Machine-learning estimates, not calculations

RuAl(110) deposited on SrMoO<sub>4</sub>(001); surrogate r²SCAN+rVV10 (remark: this method failed a lab check: a work of adhesion's change between two substrates); separation work 0.9 J/m^2
cubic TmIn<sub>3</sub>(100) grown on hexagonal Ti<sub>2</sub>GaN(10-11); surrogate r²SCAN+rVV10; ideal work of separation (W<sub>sep</sub>) 2.24 J/m^2
rhombohedral LaCuO<sub>3</sub>(01-12) grown on cubic CsPbF<sub>3</sub>(100); surrogate r²SCAN+rVV10 (remark: this method failed a lab check: work of separation); ideal work of separation (W<sub>sep</sub>) 1.02 J/m^2
cubic FeNi<sub>3</sub>(110) grown on cubic GaAs(110); surrogate r²SCAN+rVV10 (remark: this method failed a lab check: work of separation); ideal work of separation (W<sub>sep</sub>) 2.44 J/m^2
hexagonal TaSi<sub>2</sub>(10-10) grown on hexagonal NbB<sub>2</sub>(0001); surrogate r²SCAN+rVV10; ideal work of separation (W<sub>sep</sub>) 4.46 J/m^2
Al(111) deposited on MgSiN<sub>2</sub>(100); surrogate r²SCAN+rVV10 (remark: this method failed its lab check); separation work 1.87 J/m^2
Ibam SiSe2(110) on Cmcm BaZnOS(010); surrogate r²SCAN+rVV10; ideal work of separation (W<sub>sep</sub>) 0.23 J/m^2
orthorhombic Ta<sub>5</sub>B<sub>6</sub>(010) grown on trigonal Ni<sub>2</sub>In<sub>3</sub>(0001); surrogate r²SCAN+rVV10; ideal work of separation (W<sub>sep</sub>) 2.29 J/m^2
monoclinic TaTe<sub>2</sub>(20-1) grown on cubic Ta<sub>3</sub>Al<sub>2</sub>C(110); surrogate r²SCAN+rVV10; ideal work of separation (W<sub>sep</sub>) 1.43 J/m^2
cubic Cu(110) grown on monoclinic Ir<sub>4</sub>Si<sub>5</sub>(10-1); surrogate r²SCAN+rVV10; ideal work of separation (W<sub>sep</sub>) 3.24 J/m^2
I-42d AgInSe2(110) on F-43m ZnTe(110); surrogate r²SCAN+rVV10; ideal work of separation (W<sub>sep</sub>) 0.88 J/m^2
hexagonal YSi<sub>2</sub>(10-11) grown on cubic HfC(100); surrogate r²SCAN+rVV10; ideal work of separation (W<sub>sep</sub>) 1.73 J/m^2
hexagonal La<sub>10</sub>Si<sub>8</sub>O<sub>3</sub>(10-10) grown on orthorhombic BaGeO<sub>3</sub>(001); surrogate r²SCAN+rVV10 (remark: this method failed a lab check: work of separation); ideal work of separation (W<sub>sep</sub>) 1.34 J/m^2
tetragonal Sr<sub>2</sub>Nb<sub>5</sub>O<sub>9</sub>(001) grown on tetragonal Pa(110); surrogate r²SCAN+rVV10; ideal work of separation (W<sub>sep</sub>) 2.62 J/m^2
P6/mmm CoSn(20-21) on Fm-3m Na2S(111); surrogate r²SCAN+rVV10 (remark: this method failed a lab check: work of separation); ideal work of separation (W<sub>sep</sub>) 0.39 J/m^2
monoclinic TaSb<sub>2</sub>(001) grown on rhombohedral Ni<sub>3</sub>Se<sub>2</sub>(01-12); surrogate r²SCAN+rVV10; ideal work of separation (W<sub>sep</sub>) 2.27 J/m^2